# Approximate values from a learned model (not simulated directly)

## In0.1875Ga0.8125As/Al0.8125Ga0.1875As0.875P0.125 on In0.1875Al0.8125As(001)
ML-HSE06 with spin–orbit coupling results
remark: this method failed a lab check
electron barrier from the first layer into the second: 0.41 eV

## CdTe0.1875S0.8125/Ga0.1875In0.8125P heterojunction on InAs(001)
ML-HSE06 with spin–orbit coupling results
remark: this method failed a lab check
electron barrier from the first layer into the second: 0.06 eV